Approximate values from a learned model for possibly hypothetical materials (not calculations):

Within ML-r2SCAN with HSE06 band edges, the H-terminated diamond (111)–ScRh interface (remark: this method failed a lab check) is found to have an E_c − E_F at the interface of 4.20 eV.

the CdSe (000-1)–Pt3In interface was studied in ML-r2SCAN with HSE06 band edges (remark: this method failed a lab check), where its E_c − E_F at the interface equals 0.11 eV.

the GaN (000-1)–RhTe interface was studied in ML-r2SCAN with HSE06 band edges (remark: this method failed a lab check), where its E_c − E_F at the interface equals 1.90 eV.

Within ML-r2SCAN with HSE06 band edges, CrB on AlN(10-10) (remark: this method failed a lab check) is found to have an E_c − E_F at the interface of 2.68 eV.